| Compound | Space group | System | Functional | Remark | Result |
|---|---|---|---|---|---|
| Ca₃In₂P₄ | Pnnm, #58 | In-on-P antisite defect (InP), at the allowed chemical potentials that minimize its formation energy | ML-r²SCAN+rVV10 with HSE06 band edges | further charges may be stable | formation energy with Fermi level in mid gap 2.01 eV |
| TiC/ZnO(0001̄) stack | - | - | ML-r²SCAN with HSE06 band edges | this method failed a lab check | electron barrier -0.15 eV |
| Sr4Zr3TiO12 | P4mm | (111) surface, from the bulk band edges | ML-r2SCAN meta-GGA | - | ionization energy 5.37 eV |
| Cd(0001)/1L-Sb₂Te₃ | - | - | ML-r²SCAN+rVV10 with HSE06 band edges | this method failed a lab check | electron barrier -0.31 eV |
| ZrIr₂/α-Ga₂O₃(0001) stack | - | - | ML-r2SCAN meta-GGA | - | interface energy -0.42 J/m² |
| a-Sc₀.₅₁Si₀.₄₄Sr₀.₀₅O₁.₀₃N₀.₄₄ | - | - | ML-HSE06 hybrid DFT | a learned potential made the glass | estimated gap with tail states 4.18 eV |
| Ti3RuPd2 | P4/mmm | (112) surface | ML-r2SCAN meta-GGA | - | work function 4.06 eV |
| RhCu₂Ge₇(103) slab | P4/mnc, #128 | - | ML-r2SCAN meta-GGA | - | work function 4.47 eV |